Estimates, from a fitted model

Columns: ML-estimated band gap [electronvolts]; ML-estimated Debye temperature [K]; ML-estimated highest zone-centre phonon frequency [cm⁻¹]; ML-estimated static relative permittivity
Nb<sub>0.8</sub>Ta<sub>0.2</sub>O<sub>2</sub> | 0.39, 551, 800, 28.9
BaPtI<sub>4</sub>O<sub>12</sub> | 2.3, 213, 800, 8.8
Be<sub>0.08</sub>Zn<sub>0.92</sub>Se | 2.8, 282, 400, 9.1
Mo<sub>2</sub>Al<sub>6</sub>Hg<sub>3</sub>Se<sub>16</sub> | 1.9, 201, 440, 13.5
Ba<sub>2</sub>Mg<sub>0.05</sub>Zn<sub>0.95</sub>Sb<sub>2</sub> (space group #36) | 0.73, 194, 190, 17.9
BaLiTl5O9 | 2.0, 246, 640, 18.5
CsLaTe<sub>2</sub> | 2.6, 153, 130, 10.8
Ag<sub>2</sub>MoI<sub>3.68</sub>Br<sub>0.32</sub>O<sub>14</sub> | 2.9, 216, 920, 12.5
Rb<sub>3</sub>B<sub>3</sub>H<sub>8</sub>O<sub>10</sub> | 6.2, 318, 3400, 5.5
CuGa0.26Ho0.74S2 | 2.3, 287, 370, 12.5
Ba3LiRuO6 | 1.3, 321, 710, 18.0
Na3ErO4 | 3.9, 431, 620, 9.8
KAs<sub>3</sub>H<sub>2</sub>O<sub>9</sub> (space group #2) | 4.9, 367, 1700, 7.5
Li<sub>1.56</sub>Ni<sub>0.62</sub>Ti<sub>7.38</sub>O<sub>16</sub> | 2.7, 607, 880, 21.5
Li<sub>0.7</sub>Cu<sub>0.3</sub>GaO<sub>2</sub> | 3.0, 526, 750, 10.5
Cu6.72Cs0.28GeSe5I (space group F-43m) | 1.5, 217, 270, 10.9
DyCaO<sub>3</sub> | 5.0, 420, 640, 18.7
AlCuSnSe4 | 1.4, 231, 350, 10.8